Properties predicted by machine learning for known or invented materials (not simulated directly):

## C4H2O4Pb in P21/c, at 300 K
ML-r2SCAN+rVV10 results
LTC along the c-axis: 1.09 W/m·K

## monoclinic Mg$_{8}$Zr$_{2}$Zn in No. 8
ML-r²SCAN results
light transmittance τ$_{v}$ of a 10 nm layer: 20.3 %

## monoclinic La$_{2}$YScS$_{6}$ in No. 14, H interstitial defect (H$_{i}$)
ML-DD-RSH-CAM results
remark: further charges may be stable
donor ionization energy (1+/0): 0.80 eV

## monoclinic LaAg$_{2}$O$_{4}$ in No. 15, at 300 K
ML-r²SCAN results
percentage share of four-phonon interactions in the scattering of heat-conducting phonons: 3.77

## trigonal Fe$_{4}$Sb$_{2}$O$_{9}$ in No. 150
ML-r2SCAN+U results
magnetisation μ$_{0M}$: 0.003 T

## monoclinic C$_{11}$H$_{15}$NO$_{2}$ in No. 4, (001) facet
ML-r²SCAN results
predicted surface band gap: 3.79 eV

## rhombohedral BaEuAsI in No. 160
ML-r2SCAN+rVV10 results
spin polarization at E$_{F}$: 97 %

## P42/nmc HfO2(101) on R-3c PrAlO3(10-14)
ML-r2SCAN+rVV10 with HSE06 band edges results
remark: 4f levels left out
conduction band step from PrAlO$_{3}$ to HfO$_{2}$: 0.88 eV